Task: estimate the ML-DFT-r2SCAN result for ZnNiF4 [C2/c].
Answer: electron density of states mass 0.53 m_e

Task: estimate the ML-r²SCAN+rVV10 result for Cs₂SrPaSe₄ [P2/m].
Answer: electron density of states mass 3.8 m_e

Q: What does ML-r²SCAN+rVV10 give for C₄H₁₀NiN₂O₅ [P1̄]?
A: The electron density of states mass is 10.4 m_e.

Q: What does ML-DFT-r2SCAN give for TlInMo₂O₈ [P6₃mc]?
A: The electron density of states mass is 10.5 m_e.

Q: What does ML-r²SCAN+rVV10 give for ordered K₂Sn₀.₅Si₀.₅Se₃ [P1]?
A: The electron density of states mass is 1.36 m_e.

Task: estimate the ML-r²SCAN+rVV10 result for GdPoBr [P4/nmm].
Answer: electron density of states mass 0.95 m_e

Q: What does ML-DFT-r2SCAN give for BaSeTeO₆ [C2]?
A: The electron density of states mass is 2.54 m_e.

Q: What does ML-DFT-r2SCAN give for LiUO₃F [Pnma]?
A: The electron density of states mass is 20.9 m_e.